In place of calculations or measurements, all entries below give a machine-learned model's estimate of what the named method would yield. Some random noise has been added.

ML-predicted r2SCAN+rVV10 puts the interfacial work of separation for Ga(010) on 4H-type SiC(11-20) with 2.8e14 B atoms per square centimetre between them (remark: this method failed its lab check) at about 2.6 J/m².
Based on ML-predicted r2SCAN, the segregation energy (energy change on moving the dopant from inside the semiconductor to its most stable interface site) for an extra Ag atom between lattice sites where Li meets Ge(111) (remark: an idealized interface) is estimated at -2.2 eV.
The binding energy (cost of moving the two defects far apart, all species neutral) obtained with ML-predicted HSE06 for the first-neighbour pair formed by As on the O sublattice and substitutional As on the O site in HfZrO4 is 2.2 eV.
For the association energy (energy released on pairing, with all species neutral) of a complex of one P atom in place of a host C atom and a single Sn atom replacing Si at nearest-neighbour separation in 4H-SiC, ML-predicted HSE06 yields 0.89 eV.
Using ML-predicted HSE06, we find that the neutral-pair binding energy (positive when the pair is more stable than its separate neutral parts) for the nearest-neighbour pair of the W-on-Si substitution and an extra W atom between lattice sites in Si is 2.25 eV.
Here the pair binding energy (neutral charge states, negative if unbound) for substitutional Te on the O site and B substituting for Ti side by side in anatase TiO2 is given by ML-predicted HSE06 as 2.8 eV.
ML-predicted r2SCAN+rVV10 puts the relaxed work of separation (impurity left on the energetically preferred surface) for the Cd(0001)/HfO2(110) (polar orthorhombic hafnia structure) stack with C at a dose of 5.5e14 cm^-2 between the layers (remark: this method failed a lab check: a work of adhesion's change between two substrates) at 1.2 J/m2.
For the binding energy of the added interstitial of one Co atom in an interstitial position held at the vacancy-dopant cluster Si4V in Ge (remark: all defects neutral), ML-predicted HSE06 yields 3.86 eV.
Applied to the As_Si substitutional defect at the plane of contact between amorphous Zn0.7Zr0.3O1.3 and Si(001) (remark: an idealized interface; a learned potential made the glass), ML-predicted r2SCAN gives the segregation energy (best interface site versus semiconductor bulk, negative values favour pile-up) as -0.4 eV.
For reference, the ML-predicted HSE06 binding energy (energy released when two neutral defects form a neutral pair) for substitutional Se on the Si site in the first coordination shell of a vacancy on the Ge sublattice in SiGe (F-43m) is 2.03 eV.
Within the ML-predicted r2SCAN approximation, the segregation energy (final minus initial energy as the dopant leaves the semiconductor interior for the best interface site) for Sc at an interstitial site at the plane of contact between HfRh3 and Si(110) (remark: an idealized interface) takes the value -3.4 eV.
Entry for the F_i defect at the boundary between Ge(110) and a film of EuSi2 (remark: an idealized interface): ML-predicted r2SCAN bulk-to-interface transfer energy (dopant energy at the best interface site minus that in the semiconductor) = about -3.24 eV.
